Machine-learning estimates:

ML-DFT-r2SCAN gives glassy Te0.59W0.37Ge0.04O2.37 (remark: a learned potential made the glass) a static dielectric constant of 21.3.
ML-DFT-r2SCAN predicts that amorphous B41N50C9 at 1.925 g/cm³ (remark: a learned potential made the glass) has a static dielectric constant of 5.36.
ML-DFT-r2SCAN gives amorphous Pd51Ge49 oxide (remark: a learned potential made the glass) a static dielectric constant of 10.1.
ML-DFT-r2SCAN predicts that amorphous Nb50C29Zn21 oxide (remark: a learned potential made the glass) has a static dielectric constant of 15.4.
ML-DFT-r2SCAN predicts that glassy silicon zirconium oxynitride (Zr/(Si+Zr) = 0.25, N/(N+O) = 0.32) (remark: a learned potential made the glass) has a static dielectric constant of 8.7.
ML-DFT-r2SCAN predicts that amorphous Si91La9 oxynitride with 34% N (remark: a learned potential made the glass) has a static dielectric constant of 7.19.
ML-DFT-r2SCAN predicts that amorphous In65Si28Ge7 oxide (remark: a learned potential made the glass) has a static dielectric constant of 11.8.
ML-DFT-r2SCAN predicts that glassy Al0.71H0.29 (2.800 g/cm3) (remark: a learned potential made the glass) has a static dielectric constant of 16.9.
ML-DFT-r2SCAN gives amorphous Hf67Y22Si11 oxide (remark: a learned potential made the glass) a static dielectric constant of 17.2.
ML-DFT-r2SCAN gives glassy Se-Sb (20 at.% Sb, balance Se) (remark: a learned potential made the glass) a static dielectric constant of 16.9.
ML-DFT-r2SCAN gives amorphous La93Ge4Te3 oxide (remark: a learned potential made the glass) a static dielectric constant of 26.0.
ML-DFT-r2SCAN gives glassy silicon indium oxynitride (In/(Si+In) = 0.41, N/(N+O) = 0.5) (remark: a learned potential made the glass) a static dielectric constant of 11.9.
ML-DFT-r2SCAN predicts that glassy silicon yttrium aluminum oxynitride (Y/(Si+Y+Al) = 0.13, Al/(Si+Y+Al) = 0.13, N/(N+O) = 0.77) (remark: a learned potential made the glass) has a static dielectric constant of 10.1.
ML-DFT-r2SCAN gives amorphous Hf61Zn39 oxide (remark: a learned potential made the glass) a static dielectric constant of 17.8.
ML-DFT-r2SCAN gives amorphous Sb25Si22Se53 (remark: a learned potential made the glass) a static dielectric constant of 11.8.
ML-DFT-r2SCAN gives amorphous Ge48Sb5Sn26Te21 (remark: a learned potential made the glass) a static dielectric constant of 33.3.
ML-DFT-r2SCAN gives glassy Se0.35As0.3Sb0.19Ge0.16 (remark: a learned potential made the glass) a static dielectric constant of 18.2.
ML-DFT-r2SCAN predicts that glassy Si0.38Sb0.3Ge0.2Sn0.12 (remark: a learned potential made the glass) has a static dielectric constant of 25.8.
ML-DFT-r2SCAN predicts that glassy Si0.74Fe0.26 (2.540 g/cm3) (remark: a learned potential made the glass) has a static dielectric constant of 19.9.
ML-DFT-r2SCAN gives amorphous (MgO)$_{0.969}$(Ta$_{2}$O$_{5}$)$_{0.031}$ (remark: a learned potential made the glass) a static dielectric constant of 11.1.
ML-DFT-r2SCAN predicts that glassy As0.41Te0.38Si0.21 (remark: a learned potential made the glass) has a static dielectric constant of 14.6.
ML-DFT-r2SCAN gives glassy Al0.83Y0.17Ox (remark: a learned potential made the glass) a static dielectric constant of 10.2.
ML-DFT-r2SCAN predicts that glassy Ti0.69Nb0.24Y0.07O2.09 (remark: a learned potential made the glass) has a static dielectric constant of 29.4.
ML-DFT-r2SCAN predicts that glassy Ge0.48Sr0.35W0.11Ga0.06O1.73 (remark: a learned potential made the glass) has a static dielectric constant of 10.0.
ML-DFT-r2SCAN predicts that glassy Zn0.55Si0.23Sn0.22O1.45 (remark: a learned potential made the glass) has a static dielectric constant of 11.1.
ML-DFT-r2SCAN gives glassy aluminum magnesium hafnium silicon oxynitride (Mg/(Al+Mg+Hf+Si) = 0.2, Hf/(Al+Mg+Hf+Si) = 0.13, Si/(Al+Mg+Hf+Si) = 0.08, N/(N+O) = 0.17) (remark: a learned potential made the glass) a static dielectric constant of 10.4.
ML-DFT-r2SCAN predicts that glassy Al0.61Sr0.39O1.31 (remark: a learned potential made the glass) has a static dielectric constant of 10.1.
ML-DFT-r2SCAN predicts that glassy Te0.61Ta0.39 (remark: a learned potential made the glass) has a static dielectric constant of 19.9.
ML-DFT-r2SCAN predicts that glassy Al0.4Hf0.34Si0.26O1.8 (remark: a learned potential made the glass) has a static dielectric constant of 10.0.
ML-DFT-r2SCAN gives glassy Hf0.61Si0.27La0.12O1.94 (remark: a learned potential made the glass) a static dielectric constant of 14.6.
ML-DFT-r2SCAN gives amorphous B77La17Fe6 oxynitride with 42% N (remark: a learned potential made the glass) a static dielectric constant of 9.3.
ML-DFT-r2SCAN gives amorphous In45Zn34Ge14Sn7 oxide (remark: a learned potential made the glass) a static dielectric constant of 14.2.